{"formula": "SrBi2PdO6", "sg": "R3, No. 146", "case": "strontium-on-bismuth antisite defect (Sr_{Bi}), growth conditions most conducive to defect formation", "xc": "ML-r²SCAN with HSE06 band edges", "remark": "further charges may be stable", "formation energy with Fermi level in mid gap [eV]": 0.13}
{"formula": "melt-quenched amorphous As0.3Se0.11S0.59", "xc": "ML-r²SCAN+D3", "remark": "a learned potential made the glass", "estimated gap without tail states [eV]": 2.00}
{"formula": "Mo5O14", "sg": "P-1, No. 2", "xc": "ML-r²SCAN+U", "bulk modulus [GPa]": 66}
{"formula": "PdCu3/diamond(111)", "xc": "ML-r²SCAN with HSE06 band edges", "remark": "this method failed a lab check", "electron barrier [eV]": 4.23}
{"formula": "NaErBr4", "sg": "P2/c", "case": "(100) surface, from the bulk band edges", "xc": "ML-HSE06", "remark": "4f levels left out", "ionization potential [eV]": 7.94}
{"formula": "TaNbSn2N6", "sg": "Cm, No. 8", "xc": "ML-r²SCAN", "energy of formation [eV per atom]": -0.50}
{"formula": "β-Al1.25In0.5Ga0.25O3/β-(Al0.375Ga0.625)2O3 interface, strained to β-Al1.25Ga0.75O3 (010)", "xc": "an ML model of a dielectric-dependent hybrid + spin-orbit coupling", "remark": "this method failed a lab check", "electron barrier from the first layer into the second [eV]": 0.54}
{"formula": "ScCrNi14", "sg": "P4/mmm", "xc": "ML-r²SCAN", "energy of formation [eV per atom]": -0.05}